Approximate values: calculated results with some random noise added.

The predicted ΔEm ([0 0 1] direction) for migration of the tungsten interstitial in HfSiO₄ (I4₁/amd, no. 141, zircon-type, charge state +2, unpaired electrons: 2), using approximate r2SCAN, is 0.6 eV.
The entry for Br migration by the interstitial mechanism in LiTaO3 (R3c, rhombohedral, charge +1) records the approximate HSE06 ΔEm ([1 2 1̄] direction) as about 1.19 eV.
The approximate HSE06 ΔEm ([0 1 0] direction) for migration of the chromium interstitial in Al₂O₃ (C2/m, no. 12, θ-phase, charge state 0, unpaired electrons: 4) is 0.17 eV.
With the approximate HSE06 functional, the migration barrier in the (0 0 1) plane for migration of the ruthenium interstitial in AlN (charge state +1, unpaired electrons: 1) (remark: r2SCAN's barrier changed by +0.38 eV from the smaller supercell to the larger, so it may not be converged in the cell's size; The lowest form's or the saddle's largest moves, in the smaller cell and then in HSE06, add up to over 0.8 Å, so HSE06's value is less sure) works out to about 1.53 eV.
The migration energy (Em) for three-dimensional transport for migration of the tin interstitial in AlAs (charge state +2), according to approximate r2SCAN, is 1.04 eV.
The approximate r2SCAN result for the migration barrier in the (0 0 1) plane of Pt migration by the interstitial mechanism in La2O3 (P-3m1, hexagonal, charge 0) is about 1.12 eV.
In the case of diffusion of oxygen-site chlorine via oxygen vacancies in Y₃Al₅O₁₂ (Ia3̄d, no. 230, garnet, charge state +1) (remark: At the highest saddle the closed shell isn't the lowest electronic state), the migration energy (Em) for three-dimensional transport from approximate r2SCAN is 3.7 eV.
Approximate r2SCAN puts the migration barrier in the (0 0 1) plane for migration of the aluminum interstitial in ZnO (charge state +3) (remark: In r2SCAN a form with the displaced host atom further from the guest, or the host further rearranged, lies up to 0.3 eV below the lowest compact form) at about 1.72 eV.
For the migration energy (Em) for three-dimensional transport for H migration by the interstitial mechanism in ZrSiO4 (I41/amd, zircon-type, charge -1), the approximate HSE06 value is about 0.25 eV.
The short answer is that the approximate HSE06 migration energy (Em) for three-dimensional transport for migration of the titanium interstitial in MgO (charge state +2, unpaired electrons: 2) (remark: In r2SCAN a form with the displaced host atom further from the guest, or the host further rearranged, lies up to 0.2 eV below the lowest compact form) is about 0.58 eV.
The approximate r2SCAN value of the migration energy (Em) for three-dimensional transport for Zr migration by the vacancy mechanism in GaN (P63mc, wurtzite, on Ga's site, paired with a vacancy of Ga, charge -2) is about 2.52 eV.
Within approximate HSE06, the migration energy (Em) for three-dimensional transport for migration of the iron interstitial in C (Fd3̄m, no. 227, diamond-cubic, charge state +1, unpaired electrons: 1) comes to 1.11 eV.
Within the approximate HSE06 approximation, the migration energy (Em) for three-dimensional transport for migration of the lanthanum interstitial in BeO (P6₃mc, no. 186, wurtzite, charge state +3) takes the value about 2.89 eV.
Estimated migration energy (Em) for three-dimensional transport for migration of the indium interstitial in Ge (charge state +1) (approximate r2SCAN): about 1.33 eV.
